formula	symmetry	system	theory	remark	result
Pmmn Ag3Sn(001) on I41/a SrAu2O4(110)	-	-	ML-r2SCAN+rVV10 with HSE06 band edges	this method failed a lab check	E_c − E_F at the interface 1.21 eV
In0.8125Al0.1875As0.1875P0.8125/Zn0.4375Cd0.3125Mg0.25S0.125Se0.875 heterojunction on a (001) GaSb substrate	-	-	ML-HSE06 + spin-orbit coupling	this method failed a lab check	conduction band offset E_c(Zn0.4375Cd0.3125Mg0.25S0.125Se0.875) − E_c(In0.8125Al0.1875As0.1875P0.8125) 0.13 eV
Tl3V4Co3OF29	P-1	-	ML-HSE06	-	optical permittivity ε_opt 2.83
Ni3B on AlGaN2(10-10)	-	-	ML-r2SCAN	-	interface energy 2.05 J/m2
Sc3TiZn9Co2Ag24	R3	(3-1-21) surface	ML-r2SCAN	-	specific surface energy 1.13 J/m2
Mg4Pt2Zn	R-3m	(11-26) surface	ML-r2SCAN	-	specific surface energy 1.08 J/m2
rhombohedral Ba2CuO2Br	R-3m	Ba-on-Cu antisite (Ba_Cu)	ML-r2SCAN with HSE06 band edges	further charges may be stable	(+/0) level relative to the valence band maximum 3.23 eV
tetragonal CuSiBO4	I-4	-	ML-PBEsol	-	enthalpy of formation -2.07 eV atom⁻¹
monoclinic Ti6OS2	C2/m	-	ML-r2SCAN	-	G 89 GPa
rhombohedral TiMo(PO4)3	R-3	temp. 300 K	ML-r2SCAN+U	-	k_L (no isotope scattering) 1.93 W/m·K
amorphous arsenic-antimony-tellurium (20 at.% As, 26 at.% Sb and 54 at.% Te)	-	-	ML-r2SCAN+rVV10	a learned potential made the glass	Young's modulus 21.0 GPa
monoclinic YAsO4	C2/m	-	ML-r2SCAN+rVV10	without LO-TO splitting	top zone-centre optical mode 931 cm⁻¹
amorphous iron-cobalt-nickel-tantalum (44 at.% Fe, 29 at.% Co, 19 at.% Ni and 8 at.% Ta)	-	-	ML-r2SCAN	a learned potential made the glass; the modulus is about 15% above a fully relaxed glass's	Young's modulus 153 GPa
tetragonal BaSr3Ti4O12	P4/mmm	-	ML-HSE06	-	optical permittivity ε_opt 5.19
monoclinic TiAs2O6	P21	-	ML-r2SCAN+U	without LO-TO splitting	top zone-centre optical mode 942 cm⁻¹
amorphous zirconium-boron (92 at.% Zr and 8 at.% B)	-	-	ML-r2SCAN	a learned potential made the glass	gravimetric density 6.43 g cm⁻³